Estimates from a network trained on simulations for known or invented materials (not first-principles results):

ML-r2SCAN+rVV10 with HSE06 band edges gives a film of orthorhombic Hf3AlN(001) on tetragonal BaTiO3(100) (remark: this method failed a lab check) a barrier height ΦBn of 0.07 eV. ML-r2SCAN+rVV10 with HSE06 band edges gives P42/mnm MoO2(101) on Pna21 BeSiN2(010) (remark: this method failed a lab check) a barrier height ΦBn of 3.71 eV. ML-r2SCAN+rVV10 with HSE06 band edges predicts that a film of cubic AuZn(110) on cuprite Cu2O(110) (remark: this method failed a lab check) has a barrier height ΦBn of 0.98 eV. ML-r2SCAN+rVV10 with HSE06 band edges gives a film of cubic BaNbO3(110) on cubic AlP(110) (remark: this method failed a lab check) a barrier height ΦBn of 0.66 eV.